Read every value below as a machine-learned estimate of what the stated method would give, not as a calculation or measurement. Some random noise has been added.

For reference, the ML-HSE06 binding energy Eb (energy released on pairing) for neutral defects for Co on B's site next to interstitial Mn in cubic BAs (F-43m) is about 1.87 eV.
Q: What is the ML-HSE06 binding energy (positive if they attract) (between neutral defects) for a Mn–Sc defect pair (MnSi–ScGe) in zinc-blende SiGe (F-43m, alloy in an ordered configuration)? A: about 1.7 eV.
ML-HSE06 predicts the binding energy (positive if they attract) (between neutral defects) for S on Si's site next to interstitial O in diamond cubic Si (Fd-3m) to be 0.9 eV.
Based on ML-r²SCAN+rVV10, the relaxed work of adhesion for the Mo(110)/Ru-terminated caesium chloride-type RuSi(111) junction incorporating a sheet density of 5.1e14 chromium atoms per cm² (remark: this method has passed no lab check, and failed one on pairs that react) is estimated at 5.0 J m-2.
Note that the ML-HSE06 pair binding energy (neutral pair from neutral constituents, positive means attraction) for the copper-ruthenium pair (Cu(i)–Ru(i)) in zinc-blende Si0.5Ge0.5 (F-43m, #216, alloy in an ordered configuration) is 1.0 eV.
Using ML-HSE06, we find that the E$_{b}$ (neutral defects, energy cost of separating the pair) for a Mn–Fe defect pair (Mn$_\text{i}$–Fe$_\text{Si}$) in zinc blende SiGe (ordered alloy phase) is 2.07 eV.
Density functional theory with ML-r²SCAN puts the film-substrate work of separation (including relaxation, with the impurity remaining on the surface where it is more stable) for the Cr(110)-on-rock salt-type NaF(001) interface carrying manganese at 1/3 monolayer coverage (remark: not checked against measurements) at 1.0 J m-2.
Next is the complex formed by a N interstitial defect and Ag at the Ti position (N_i–Ag_Ti) in anatase TiO2 (I4_1/amd), where ML-HSE06 puts the binding energy E_b (neutral pair from neutral constituents, isolated defects minus complex) at 1.1 eV.
Here the interface segregation energy (referenced to the dopant inside the semiconductor, negative if the best interface site attracts it) for a single niobium interstitial where a-Zr0.9Al0.1O1.95 meets Si(001) (remark: an idealized interface; a learned potential made the glass) is given by ML-r²SCAN as 0.0 eV.
Question: For rhombohedral perovskite-type LaAlO3(10-14) covered first with 12.3 atoms/nm² of nitrogen and then with W(110) (remark: not checked against measurements), what is the work of separation (relaxed separated slabs minus the joined interface, per unit area, with the impurity on its preferred side) in ML-r²SCAN? Answer: about 0.4 J m-2.
Within the ML-r²SCAN approximation, the separation energy per unit area (after relaxation, impurity kept on the side that minimizes the energy) for the interface between Pb(111) and scheelite-type HfGeO4(112) containing an amount of manganese equivalent to 0.62 ML (remark: not checked against measurements) takes the value 1.0 J m-2.
According to ML-r²SCAN+rVV10, the interfacial work of separation for the Ni(111)-on-Al2O3(11-20) (corundum type) interface carrying 8.4e14 boron atoms per square centimetre (remark: this method failed a lab check: a work of adhesion's change between two substrates) equals 2.1 J m-2.
The ML-HSE06 value of the interstitial trapping energy for a single lithium interstitial held at the dopant-decorated vacancy Bi4V in diamond cubic Si (Fd-3m) (remark: all defects neutral) is 0.76 eV.
